1. La12Sc3TlO24 (P21/c), neutral O vacancy, O-rich: ML-DFT (r2SCAN) formation energy 2.48 eV
2. Ti dissolved in Pd at 550 K: ML-DFT (r2SCAN) free energy of segregation to grain boundaries -0.02 eV
3. CdTe (001)/Mg2La interface: ML-r2SCAN with HSE06 band edges (remark: this method failed a lab check) electron barrier -0.08 eV
4. Al (Fm-3m), dilute P solute: ML-DFT (r2SCAN) heat of solution from its element 0.69 eV
5. Ta0.9Sc0.1O2.4/Ge insulator-semiconductor interface: ML-r2SCAN with hybrid band edges (remark: a learned potential made the glass; this method failed a lab check) electron barrier 1.70 eV
6. tetragonal MgIn2HfSb4(102) slab (I-42m): ML-r2SCAN+rVV10 ionization energy 4.96 eV
7. V2GaC (0001) [P63/mmc]/MgO (100) [Fm-3m] interface: ML-r2SCAN+rVV10 (remark: this method failed a lab check) work of separation 0.97 J/m²
8. Al0.25Ga0.75As0.6875P0.3125/Al0.625Ga0.375As0.4375P0.5625 heterojunction on GaAs(001): ML-HSE06 + SOC (remark: this method failed a lab check) hole barrier from the first layer into the second 0.30 eV
9. orthorhombic HgBeSe2 (Pna21), Li_Hg center, in the growth that favours it most: ML-r2SCAN with HSE06 band edges (remark: further charges may be stable) formation energy with Fermi level in mid gap -0.09 eV
10. hexagonal LiRaAs (P63/mmc): ML-hybrid DFT (HSE06) predicted band gap 1.39 eV
11. monolayer MoS2 on Cu(111): ML-r2SCAN+rVV10 unrelaxed work of separation 1.00 J/m²
12. Ba (110)/Ta2O5 (100) (B-type pentoxide type): ML-r2SCAN+rVV10 (remark: this method failed a lab check) work of separation 1.60 J/m²
13. Cu (001)/TiO2 (100) (rutile structure): ML-r2SCAN+rVV10 with HSE06 band edges electron barrier 0.28 eV
14. SiGe (Ge fraction 0.65625)/Si0.25Ge0.625Sn0.125 heterojunction on Si(001): ML-HSE06 + SOC (remark: this method failed a lab check) electron barrier from the first layer into the second -0.06 eV
15. Al0.375Ga0.625Sb/In0.8125Ga0.1875As0.4375Sb0.5625 on GaSb(001): ML-HSE06 + SOC (remark: this method failed a lab check) hole barrier from the first layer into the second -0.06 eV
16. monoclinic La3Zr2O8F (C2/c): ML-hybrid DFT (HSE06) predicted band gap 5.47 eV